Estimates for ideal, clean interfaces

[surrogate r²SCAN+rVV10] Fm-3m CoSi2(111) on Pnma IrSi(101): interface separation energy = 3.18 J/m²
[surrogate r²SCAN+rVV10] Im-3m V(100) on P42/mnm FeF2(001) (remark: this method failed a lab check: work of separation): interface separation energy = 2.45 J/m²
[surrogate r²SCAN+rVV10] Nb5Si3 (110) [I4/mcm]/RbI (110) [Fm-3m] junction (remark: this method failed a lab check: work of separation): interface separation energy = 0.97 J/m²
[surrogate r²SCAN+rVV10] LaSb (100) [Fm-3m]/FePt (101) [P4/mmm] junction: interface separation energy = 2.17 J/m²
[surrogate r²SCAN+rVV10] In (101) [I4/mmm]/BaSnO3 (100) [Pm-3m] junction (remark: this method failed a lab check: work of separation): interface separation energy = 1.16 J/m²
[surrogate r²SCAN+rVV10] Pm-3m HoMg(100) on Fm-3m CaF2(110) (remark: this method failed a lab check: work of separation): interface separation energy = 1.17 J/m²
[surrogate r²SCAN+rVV10] TiRe (100) [Pm-3m]/LaRh (001) [Cmcm] junction: interface separation energy = 3.59 J/m²
[surrogate r²SCAN+rVV10] ScSb (100) [Fm-3m]/TaSb2 (20-1) [C2/m] junction: interface separation energy = 0.78 J/m²
[surrogate r²SCAN+rVV10] ThS2 (001) [Pnma]/Si2N2O (110) [Cmc2_1] junction: interface separation energy = 1.36 J/m²
[surrogate r²SCAN+rVV10] V3Ge (111) [Pm-3n]/Fe2O3 (0001) [R-3c] junction (remark: this method failed a lab check: work of separation): interface separation energy = 3.49 J/m²
[surrogate r²SCAN+rVV10] Y2BiO2 (103) [I4/mmm]/ScGe (010) [Cmcm] junction: interface separation energy = 1.45 J/m²
[surrogate r²SCAN+rVV10] Ti2N (110) [P4_2/mnm]/Si3N4 (11-20) [P6_3/m] junction (remark: this method failed a lab check: work of separation): interface separation energy = 2.92 J/m²
[surrogate r²SCAN+rVV10] Pm-3m HoTl(111) on F-43m AgI(111)B (remark: this method failed a lab check: work of separation): interface separation energy = 1.4 J/m²
[surrogate r²SCAN+rVV10] Pca21 Bi2MoO6(110) on Fm-3m CaS(100): interface separation energy = 0.74 J/m²
[surrogate r²SCAN+rVV10] I4/mmm Sr4As2O(001) on Pnma Sr3SiO(010): interface separation energy = 1.12 J/m²
[surrogate r²SCAN+rVV10] Pd2Si (10-10) [P-62m]/ZnO (10-10) [P6_3mc] junction (remark: this method failed a lab check: work of separation): interface separation energy = 1.75 J/m²